Surrogate-model predictions

According to estimated r2SCAN+rVV10, BaMg2As2 (0001) [P-3m1] on a Bi2S3 (100) [Pnma] substrate has a work of separation (WoS) of 0.49 J/m2.
According to estimated r2SCAN+rVV10, LaSe (100) [Fm-3m] on a TiRu (110) [Pm-3m] substrate has a work of separation (WoS) of 2.33 J/m2.
At the estimated r2SCAN+rVV10 level, Bi (0001) deposited on B-terminated MgB2 (0001) (aluminium diboride type) (remark: this method has passed no lab check, and failed one on pairs that react) shows an interfacial cleavage energy of 1.38 J/m2.
According to estimated r2SCAN+rVV10, NbAu2 (10-10) [P6/mmm] on a PdGe (011) [Pnma] substrate has a work of separation (WoS) of 3.39 J/m2.
According to estimated r2SCAN+rVV10, YH2 (110) [Fm-3m] on a ScB2 (11-20) [P6/mmm] substrate has a work of separation (WoS) of 2.91 J/m2.
According to estimated r2SCAN+rVV10, MgTe (10-10) [P63mc] on a GaSe (0001) [P-6m2] substrate has a work of separation (WoS) of 0.18 J/m2.
According to estimated r2SCAN+rVV10, Pm-3m Na3OCl(100) on P42/mcm AgTaF6(001) has a work of separation (WoS) of 1.08 J/m2.
At the estimated r2SCAN+rVV10 level, YMg (110) [Pm-3m] on a Cu3Au (110) [Pm-3m] substrate shows a work of separation (WoS) of 3.24 J/m2.
At the estimated r2SCAN+rVV10 level, Tl (0001) deposited on WB (110) (α-MoB type) (remark: this method has passed no lab check, and failed one on pairs that react) shows an interfacial cleavage energy of 1.46 J/m2.
At the estimated r2SCAN+rVV10 level, HfO2 (001) [P42/nmc] on a CsPbCl3 (100) [Pm-3m] substrate shows a work of separation (WoS) of 0.45 J/m2.
According to estimated r2SCAN+rVV10, NiMnSb (110) [F-43m] on an AgLaOS (102) [P4/nmm] substrate (remark: this method failed a lab check: work of separation) has a work of separation (WoS) of 1.51 J/m2.
At the estimated r2SCAN+rVV10 level, Hf (0001) deposited on Ca-terminated CaSnO3 (010) (orthorhombic perovskite type) (remark: this method failed a lab check: a work of adhesion's change between two substrates) shows an interfacial cleavage energy of 1.95 J/m2.
At the estimated r2SCAN+rVV10 level, LuVO4 (110) [I41/amd] on a RbBr (100) [Fm-3m] substrate shows a work of separation (WoS) of 0.32 J/m2.
At the estimated r2SCAN+rVV10 level, I4/mmm Bi2O2Te(112) on I4/mmm RbAgO(110) shows a work of separation (WoS) of 0.57 J/m2.
At the estimated r2SCAN+rVV10 level, YCu5 (11-21) [P6/mmm] on a WSi2 (101) [I4/mmm] substrate shows a work of separation (WoS) of 3.25 J/m2.
At the estimated r2SCAN+rVV10 level, Pd3Te2 (110) [Cmcm] on an Ag2BaSnS4 (010) [I222] substrate (remark: this method failed a lab check: work of separation) shows a work of separation (WoS) of 0.86 J/m2.
According to estimated r2SCAN+rVV10, Co (111) [Fm-3m] on a Cu (100) [Fm-3m] substrate has a work of separation (WoS) of 3.56 J/m2.
According to estimated r2SCAN+rVV10, YbHg (110) [Pm-3m] on a RbErS2 (0001) [R-3m] substrate (remark: this method failed a lab check: work of separation) has a work of separation (WoS) of 0.35 J/m2.
According to estimated r2SCAN+rVV10, TiB (101) [Pnma] on a Nb3B4 (001) [Immm] substrate has a work of separation (WoS) of 4.01 J/m2.
At the estimated r2SCAN+rVV10 level, Cmcm SrSn(010) on Ibam Ba2ZnBi2(010) (remark: this method failed a lab check: work of separation) shows a work of separation (WoS) of 0.53 J/m2.
At the estimated r2SCAN+rVV10 level, Bi2Te2S (0001) [R-3m] on a BaMg2Sb2 (0001) [P-3m1] substrate shows a work of separation (WoS) of 0.38 J/m2.
At the estimated r2SCAN+rVV10 level, WSi2 (110) [I4/mmm] on an YRh2 (111) [Fd-3m] substrate shows a work of separation (WoS) of 3.62 J/m2.
At the estimated r2SCAN+rVV10 level, Au (111) deposited on WB (110) (α-MoB type) (remark: this method has passed no lab check, and failed one on pairs that react) shows an interfacial cleavage energy of 2.45 J/m2.
According to estimated r2SCAN+rVV10, Fd-3m LaPt2(100) on P63/mmc Ti(10-10) has a work of separation (WoS) of 3.78 J/m2.